Predictions of a model fitted to DFT for known or invented materials:

crystal  space group  method  remark  lowest direct band-to-band transition energy minus band gap in DD-r2SCANH [eV]
triclinic LiSb<sub>2</sub>RuSe<sub>2</sub>  P-1, No. 2  ML-DD-r2SCANH with spin-orbit coupling  -  0.13
AgNiHgAsS4  I-4  ML-DD-r2SCANH with spin-orbit coupling  -  0.02
orthorhombic RbRuAsO<sub>4</sub>  P2<sub>1</sub>2<sub>1</sub>2<sub>1</sub>, No. 19  ML-DD-r2SCANH with spin-orbit coupling  -  0.02
cubic Sc<sub>3</sub>Al<sub>5</sub>O<sub>12</sub>  Ia-3d, No. 230  ML-DD-r2SCANH  -  0.01
Ni2SiO4  Pnma  ML-DD-r2SCANH  -  0.03
triclinic Mg<sub>4</sub>ZrN<sub>4</sub>  P-1, No. 2  ML-DD-r2SCANH with spin-orbit coupling  -  0.10
trigonal CsY(SeO<sub>4</sub>)<sub>2</sub>  P-3, No. 147  ML-DD-r2SCANH with spin-orbit coupling  -  0.07
ZnRe6Te8PbCl6  P3  ML-DD-r2SCANH with spin-orbit coupling  -  0.06
monoclinic CsCu<sub>3</sub>S<sub>2</sub>  C2/m, No. 12  ML-DD-r2SCANH with spin-orbit coupling  -  0.02
rhombohedral LiBe<sub>2</sub>AlO<sub>4</sub>  R-3m, No. 166  ML-DD-r2SCANH with spin-orbit coupling  -  0.05
triclinic Mg<sub>3</sub>V<sub>2</sub>Mo<sub>3</sub>O<sub>16</sub>  P1, No. 1  ML-DD-r2SCANH with spin-orbit coupling  -  0.04
cubic Ge(CO<sub>3</sub>)<sub>2</sub>  Pa-3, No. 205  ML-DD-r2SCANH with spin-orbit coupling  -  0.02
rhombohedral La<sub>6</sub>MoO<sub>12</sub>  R-3, No. 148  ML-DD-r2SCANH with spin-orbit coupling  -  0.04
rhombohedral HfSc<sub>2</sub>GeO<sub>6</sub>  R3m, No. 160  ML-DD-r2SCANH with spin-orbit coupling  -  0.16
monoclinic Sb<sub>2</sub>W<sub>3</sub>O<sub>10</sub>(TeO<sub>3</sub>)<sub>2</sub>  C2/c, No. 15  ML-DD-r2SCANH with spin-orbit coupling  -  0.05
orthorhombic RbSrNb<sub>2</sub>O<sub>6</sub>F  Immm, No. 71  ML-DD-r2SCANH with spin-orbit coupling  -  0.58
Sb2O3  Cmcm  ML-DD-r2SCANH with spin-orbit coupling  -  0.18
tetragonal LiLaTe<sub>2</sub>  P4<sub>2</sub>/m, No. 84  ML-DD-r2SCANH with spin-orbit coupling  -  0.02
orthorhombic CaIn<sub>2</sub>SnO<sub>6</sub>  Ibca, No. 73  ML-DD-r2SCANH with spin-orbit coupling  -  0.02
CuTeF6  C2/c  ML-DD-r2SCANH  -  0.05
rhombohedral Al<sub>6</sub>MoO<sub>12</sub>  R-3, No. 148  ML-DD-r2SCANH with spin-orbit coupling  -  0.05
tetragonal Cs<sub>5</sub>S<sub>3</sub>  I4/m, No. 87  ML-DD-r2SCANH with spin-orbit coupling  -  0.08
arsenopyrite-type RuSbS  -  ML-DD-r2SCANH with spin-orbit coupling  -  0.16
monoclinic InSnBSe<sub>5</sub>  C2/m, No. 12  ML-DD-r2SCANH with spin-orbit coupling  -  0.20
triclinic Ba<sub>2</sub>Dy<sub>2</sub>O<sub>5</sub>  P1, No. 1  ML-DD-r2SCANH with spin-orbit coupling  4f levels left out  0.02
monoclinic NaCrP<sub>2</sub>S<sub>6</sub>  P2<sub>1</sub>/c, No. 14  ML-DD-r2SCANH with spin-orbit coupling  -  0.03
Ra3AsI3  I4132  ML-DD-r2SCANH with spin-orbit coupling  -  0.01
monoclinic Y<sub>7</sub>TiNb<sub>8</sub>O<sub>32</sub>  C2, No. 5  ML-DD-r2SCANH with spin-orbit coupling  -  0.04
rhombohedral Li<sub>3</sub>ScF<sub>6</sub>  R3, No. 146  ML-DD-r2SCANH  -  0.03
Sn2MgUO6  P21/c  ML-DD-r2SCANH with spin-orbit coupling  -  0.03
monoclinic K<sub>2</sub>CdPH  P2<sub>1</sub>/m, No. 11  ML-DD-r2SCANH with spin-orbit coupling  -  0.02
orthorhombic Cs<sub>3</sub>SbSe<sub>4</sub>  Pnma, No. 62  ML-DD-r2SCANH with spin-orbit coupling  -  0.01